These calculated values have been blurred a little, so none is exact

At the approximate HSE06 level, substitutional S on the O sublattice paired with a N atom at an interstitial site in monoclinic HfO2 (remark: S_O–N_i(+1) can rearrange into a lower defect; S_O–N_i can rearrange into a lower defect; N_i can rearrange into a lower defect; a level of S_O–N_i may be missing) shows an energy lowering upon pairing, S_O(0) + N_i(+1) → S_O–N_i(+1) of 1.18 eV.

According to approximate HSE06, Sr on La's site next to a vacancy of O in hexagonal La2O3 (P-3m1) has a charge-conserving binding energy for Sr_La(-1) + v_O(+2) → Sr_La–v_O(+1) of 0.73 eV.

According to approximate HSE06, Ta at a site normally held by Hf and a single N atom replacing O side by side in HfZrO4 (Pc) (an ordered alloy) has a binding energy (attraction positive) for N_O(+1) + Ta_Hf(+1) → N_O–Ta_Hf(+2) of -0.09 eV.

According to approximate HSE06, Li on Zn's site next to W on In's site in InGaZnO4 (P2/m) (an ordered alloy) has an energy gain upon Li_Zn(-1) + W_In(+2) → Li_Zn–W_In(+1) of 0.81 eV.

At the approximate HSE06 level, a vacancy on the C sublattice as a nearest neighbour of substitutional S on the C site in 4H-SiC shows a binding energy (positive if they attract) (between neutral defects) of 2.72 eV.

At the approximate HSE06 level, the B_C-Be_C complex in C (Fd-3m) shows a binding energy associated with B_C(-1) + Be_C(0) → B_C–Be_C(-1) of 1.62 eV.

At the approximate HSE06 level, Ca substituting for Ga and the S_N substitutional defect on neighbouring sites in wurtzite GaN shows a stabilization energy of the pair in Ca_Ga(0) + S_N(+1) → Ca_Ga–S_N(+1) of 0.55 eV.

According to approximate HSE06, Al substituting for Ti adjacent to a vacant O site in rutile TiO2 (P42/mnm) (remark: sensitive to the host's soft mode) has a pair binding energy for a Fermi level at the host's own trapped electron's level of -0.64 eV.

According to approximate HSE06, the Al_Ge-N_O pair in quartz-type GeO2 (remark: Al_Ge–N_O(+2) has rearranged away from the named sites; the host may rearrange around Al_Ge–N_O(+2); the host may rearrange around N_O(+2)) has a pair binding energy (Al_Ge(0) + N_O(+2) → Al_Ge–N_O(+2)) of 1.7 eV.

At the approximate HSE06 level, C in place of one O atom paired with Cl in place of one O atom in monoclinic Ga2O3 shows a binding energy (positive if they attract) (C_O(-2) + Cl_O(+1) → C_O–Cl_O(-1)) of 1.33 eV.

According to approximate HSE06, one S atom in place of a host N atom directly beside the Zr_Al substitutional defect in wurtzite AlN (P63mc) has a neutral-state association energy of 0.91 eV.

At the approximate HSE06 level, a single Li atom replacing Be paired with a vacancy on the O sublattice at nearest-neighbour distance in wurtzite BeO shows a charge-conserving binding energy for Li_Be(-1) + v_O(0) → Li_Be–v_O(-1) of 0.48 eV.